We used a machine-learned model to estimate what the named method would give for every value below; these are not calculations or measurements. Some random noise has been added.

With the estimated r2SCAN+rVV10 functional, the relaxed work of adhesion for the interface between In(101) and Ta2O5(111) (B-type pentoxide structure) containing 10.0 atoms/nm² of F (remark: this method failed a lab check: a work of adhesion's change between two substrates) works out to 1.1 J/m².
In estimated r2SCAN+rVV10, the work of separation (relaxed separated slabs minus the joined interface, per unit area, with the impurity on its preferred side) associated with CaF2(111) (fluorite structure) coated with Ti(0001), with N at a coverage of 0.42 ML at the boundary (remark: this method failed a lab check: a work of adhesion's change between two substrates) is 1.0 J/m².
We consider the Al3Sc(111)/anti-CdI2-type Ta2C(0001) interface after the addition of N at 4.6 atoms per nm² (remark: this method has passed no lab check, and failed one on pairs that react), for which the estimated r2SCAN+rVV10 impurity-modified work of separation is 3.5 J/m².
With estimated r2SCAN, the relaxed work of adhesion for the Ru(0001)/Ta2O5(100) (B-type pentoxide structure) boundary decorated with Si at 2.5 atoms per nm² (remark: not checked against measurements) is 0.6 J/m².
The predicted relaxed work of separation (cost per unit area of detaching the film, with the impurity on the more favourable face) for Fe(110) deposited over 3.0 Cl atoms per square nanometre on rock salt-type NaCl(110) (remark: this method failed a lab check: a work of adhesion's change between two substrates), using estimated r2SCAN+rVV10, is about 0.4 J/m2.
For a film of Cu(001) on ζ-Fe2N-type V2C(111) with 9.0 N atoms per square nanometre at the interface (remark: this method has passed no lab check, and failed one on pairs that react), estimated r2SCAN+rVV10 gives the separation energy per unit area (after relaxation, impurity kept on the side that minimizes the energy) as about 1.5 J/m².
Based on estimated r2SCAN+rVV10, the relaxed work of adhesion for the Sn(100)-on-Ga-ended 211 MAX-type Ti2GaC(0001) interface carrying 1.3e15 atoms/cm² of Cr (remark: this method has passed no lab check, and failed one on pairs that react) is estimated at about 2.8 J/m2.
The short answer is that the estimated r2SCAN+rVV10 interfacial work of separation for the Pt(001)/paratellurite-type TeO2(101) interface after the addition of 5.4e14 S atoms per square centimetre (remark: this method failed a lab check: a work of adhesion's change between two substrates) is 0.6 J/m2.
Estimated r2SCAN | Co(0001) on rock salt-type BaO(001) with N at a coverage of 0.47 ML trapped beneath the film (remark: not checked against measurements) | relaxed adhesion energy (work per area to split the interface, minimized over which surface keeps the impurity) | about 0.9 J/m²
Going by estimated r2SCAN+rVV10, the work of separation (relaxed separated slabs minus the joined interface, per unit area, with the impurity on its preferred side) for the Co(0001)/quartz-type SiO2(0001) interface after the addition of an amount of N equivalent to 1/3 ML (remark: this method failed a lab check: a work of adhesion's change between two substrates) should be 0.31 J/m².
The entry for In(101)/LiF(001) (rock salt structure) with P at 9.0 atoms per nm² between film and substrate (remark: not checked against measurements) records the estimated r2SCAN interfacial work of separation as about 0.2 J/m².
If you need the work of separation after relaxation for Sb(0001) bonded to ZrO2-ended BaZrO3(001) (cubic perovskite structure) with an amount of O equivalent to 0.38 ML in between (remark: not checked against measurements), estimated r2SCAN gives 0.3 J/m².
